According to ML-r2SCAN meta-GGA, Ca5Hf4Ga (space group P4/mmm, #123) has a T_Debye of 233 K.
At the ML-r2SCAN meta-GGA level, PrY2V4ClO14 (space group P-1) shows a T_Debye of 412 K.
At the ML-r2SCAN+U level, Mn2PbO6 (space group Pm, #6) shows a T_Debye of 452 K.
According to ML-r2SCAN meta-GGA, Zr5La3B (space group P6_3/mcm, #193) has a T_Debye of 255 K.
According to ML-r2SCAN meta-GGA, BrTe2F9 (space group P-1, #2) has a T_Debye of 188 K.
According to ML-r2SCAN meta-GGA, Ca2LaY9 (space group R-3m, #166) has a T_Debye of 231 K.
At the ML-r2SCAN meta-GGA level, Ag3(AsO4)2 (space group P2_1/c, #14) shows a T_Debye of 292 K.
According to ML-r2SCAN meta-GGA, Ti4NbSnBC (space group P-6m2, #187) has a T_Debye of 538 K.
At the ML-r2SCAN meta-GGA level, PPt9Rh3Au13O (space group Pnma, #62) shows a T_Debye of 183 K.
At the ML-r2SCAN meta-GGA level, TmAl2Ni2 (space group P6/mmm, #191) shows a T_Debye of 394 K.
According to ML-r2SCAN meta-GGA, Dy2SnGePt2 (space group Cm) has a T_Debye of 255 K.
At the ML-r2SCAN meta-GGA level, Mg2Ir2Al (space group C2/c, #15) shows a T_Debye of 304 K.
According to ML-r2SCAN+rVV10, La3InBi5 (space group P6_3/mcm, #193) has a T_Debye of 151 K.
At the ML-r2SCAN meta-GGA level, CaBaPt2Al2 (space group P-3m1) shows a T_Debye of 177 K.
At the ML-r2SCAN meta-GGA level, Ca7Tl3N2 (space group Cmmm, #65) shows a T_Debye of 289 K.
According to ML-r2SCAN meta-GGA, LaYZn6Cu6Pd12 (space group Cm, #8) has a T_Debye of 287 K.
According to ML-r2SCAN+rVV10, UBiH2Cl2 (space group Pmmm, #47) has a T_Debye of 192 K.
At the ML-r2SCAN meta-GGA level, CaAuInGa (space group C2/m, #12) shows a T_Debye of 259 K.
At the ML-r2SCAN meta-GGA level, Y3MgAu2In3 (space group P-62m) shows a T_Debye of 251 K.
At the ML-r2SCAN+rVV10 level, FeBi (space group P63/mmc) shows a T_Debye of 213 K.
According to ML-r2SCAN meta-GGA, Sc12Al9Ag3PdPt3 (space group Pnnm, #58) has a T_Debye of 381 K.
At the ML-r2SCAN+rVV10 level, LiCuGaAlS4 (space group P2221) shows a T_Debye of 390 K.
At the ML-r2SCAN meta-GGA level, SrSi2RhSc (space group P4/mmm, #123) shows a T_Debye of 390 K.
At the ML-r2SCAN+U level, Ra3BiFe2O8 (space group P-3m1) shows a T_Debye of 286 K.